# A fitted model's guesses for materials that may not exist (not simulated directly)

TiCuSb [F-43m], neutral vacancy on the Cu sublattice, Cu-rich growth conditions / ML-r²SCAN / formation energy: -0.05 eV
Ho2HfS5 [Pnma] / ML-r²SCAN / bulk modulus: 94 GPa
YPa2CN2 [P-3m1], (01-12) surface / an ML model of the study of adsorption in HSE06+D4 (starting from r2SCAN's structures) / adsorption energy of H2O by HSE06+D4: -0.81 eV
Al [Fm-3m], dilute Ti solute / ML-r²SCAN / heat of solution from its element: -1.15 eV